Approximate values from a learned model for known or invented materials:

1. SnSeS [R3m]: ML-r2SCAN and r2SCAN+rVV10 vibrational part of the static dielectric constant 7
2. ZnTi<sub>2</sub>O<sub>4</sub>F<sub>2</sub> [C2, No. 5]: ML-HSE06 estimated E<sub>g</sub>^dir (with SOC) 4.7 eV
3. LaAg<sub>3</sub>AlB [Cmcm, No. 63]: ML-r2SCAN (ρλ)_max (worst transport axis) 24 ×10⁻¹⁶ Ω m²
4. TiRhTeO<sub>6</sub> [P-31c, No. 163]: ML-r2SCAN bandgap calculated with spin–orbit coupling (SOC) 0.0 eV
5. Ba<sub>2</sub>CuBr<sub>6</sub> [Cmce, No. 64]: ML-PBE0 maximum atomic magnetic moment μ<sub>max</sub> 0.6 μ_B
6. Fr2Rb3MnAlF14 [R3]: ML-r2SCAN shifted to the HSE06 gap Abbe number V<sub>d</sub> 18
7. Be2SnSiP4 [I-4]: ML-r2SCAN wavenumber ν̃ of the most intense IR line 549 cm⁻¹
8. K<sub>4</sub>Cu<sub>3</sub>Ni<sub>3</sub>Se<sub>8</sub> [R3m, No. 160]: ML-r2SCAN+rVV10 heat capacity per unit mass at constant volume and 298 K 0.37 J/(g K)
9. Lu<sub>2</sub>(SeO<sub>4</sub>)<sub>3</sub> [Pbcn, No. 60]: ML-r2SCAN electron effective mass along c 0.6 m0
10. BaSrIn<sub>4</sub>Ge<sub>3</sub>Rh [P-4m2, No. 115]: ML-r2SCAN σ<sub>abs</sub>/V for a small spherical nanoparticle in water at λ = 700–1350 nm 4.8 μm²/μm³
11. TaNb<sub>5</sub>W<sub>6</sub> [Immm, No. 71]: ML-r2SCAN imaginary part of the interband dielectric function at 0.5 eV 40
12. CsSnI2Br [P4/mmm]: ML-r2SCAN + spin-orbit coupling r2SCAN E<sub>g</sub> w/ SOC 0.1 eV
13. VFeCoBi [Pmmm, No. 47]: ML-r2SCAN spin polarization P of the electric current 22 %
14. NaLi2Cs3Cu2In2S10 [C2]: ML-r2SCAN cohesive energy 3.3 eV per atom
15. Ni (001)/Al-terminated 211 MAX-type Ta<sub>2</sub>AlC (0001) stack: ML-r2SCAN+rVV10 interfacial distance 1.9 Å
16. La2NS [P63/mmc]: ML-r2SCAN imaginary part of the interband dielectric function at 5 eV 6.5